Rough figures, taken from calculations and perturbed at random.

Method: approximate HSE; property: shift of the band offsets (Al0.25Ga0.75As less GaAs); structure: Cl as an interstitial at the interface of Al0.25Ga0.75As on GaAs(001) (1.56×10¹⁴ per cm²); value: 0.05 eV.
For zinc hopping between interstitial positions in orthorhombic YF3 (charge state +2), we find the approximate HSE migration barrier (along [0 1 0]) to be about 1.29 eV.
Based on approximate HSE, the binding energy (positive if they attract) (v_Hf(0) + H_i(+1) + h⁺ → v_Hf–H_i(+2)) for the vacancy-hydrogen pair (V_Hf–H_i) in HfO2 (Pca21) (remark: the host may rearrange around v_Hf–H_i(+2); a lower state of v_Hf–H_i(+2) may be missing; v_Hf(0) can rearrange into a lower defect; the host may rearrange around v_Hf(0); v_Hf can rearrange into a lower defect) is estimated at 1.84 eV.
With the approximate r²SCAN functional, the segregation energy (from the interior of Si) for the bromine interstitial defect at the interface formed by Si0.5Ge0.5 on the (111) face of silicon (0.65×10¹⁴/cm²) (remark: another sort of site lies lower; the alloy is an ordered stand-in) works out to about -0.38 eV.
Evaluating the unrelaxed work of separation for monolayer SnSe2 supported on HfN(100) (remark: the sheet didn't stay whole) with approximate r2SCAN+rVV10 gives about 3.2 J/m².
Here the binding energy (positive if they attract) (Ti_Mg(0) + v_Mg(-2) → Ti_Mg–v_Mg(-2)) for the titanium-vacancy pair (Ti_Mg–V_Mg) in rock-salt MgO is given by approximate HSE as -0.3 eV.
With approximate r2SCAN+rVV10 with HSE06 band edges, the hole barrier from the lower sheet into the upper for MoSTe on phosphorene (remark: this method failed a lab check: barrier for holes) is -0.74 eV.
The binding energy (positive if they attract) (between neutral defects) obtained with approximate HSE for the boron-boron pair (B_N–B_N) in h-BN is 3.18 eV.
Based on approximate HSE, the binding energy (positive if they attract) (Be_In(-1) + Sn_In(+1) → Be_In–Sn_In(0)) for the beryllium-tin pair (Be_In–Sn_In) in zinc-blende InP is estimated at 0.30 eV.
The value we adopt for the approximate LDA (VASP, on a learned potential's structure, mesh ang: 32) segregation energy per defect of the Rh Σ5(210) GB with B inserted into cavity 1 is -1.11 eV.
The segregation energy per defect that approximate r2SCAN (VASP, on a learned potential's structure, cutoff ev: 450, mesh ang: 32, semicore: True) assigns to a Σ5(310) grain boundary in Mo with C in hole 1 is about -2.70 eV.
For reference, the approximate HSE top of the highest hop in which the guest moves for Mg migration by the vacancy mechanism in HfO2 (P21/c, monoclinic, on Hf's site, paired with a vacancy of Hf, charge -6) (remark: The guest and the vacancy have formal charges of one sign, so they may repel, and be kept together only by the definition) is 1.4 eV.
Applied to the arsenic–vacancy pair (E center) (As_Ge–V_Ge) in diamond-cubic Ge, approximate r²SCAN gives the transition level above valence band (0/-1) as about -0.38 eV.
The approximate HSE06 + SOC number for the hole barrier from the first layer into the second of the AlxGa1−xN (x = 0.3125)/AlxGa1−xN (x = 0.8125) heterojunction grown on Al0.8125Ga0.1875N(0001) (remark: this method failed a lab check: barrier for holes) is about 0.66 eV.
Approximate r2SCAN (Ansatz, on a learned potential's structure, mesh ang: 32) segregation energy per defect for the O-doped Cu Σ11(113) grain boundary (interstitial site 1, 2-fold cell): -0.79 eV.
The approximate HSE functional places the transition level below conduction band (+2/-2) for the carbon-germanium pair (C_O–Ge_Zr) in m-ZrO2 at 1.96 eV.
Approximate r²SCAN | C in place of Ge or Si at the interface of Ge on Si(110) (1.59×10¹⁴ per cm²) | segregation energy (from the interior of Ge) | -0.3 eV
